Machine-learning estimates for known or invented materials (not calculations):

With ML-r2SCAN+rVV10, we obtain for CH6N5NaS3 (C2/c) a D_calc of 1.8 g/cm^3.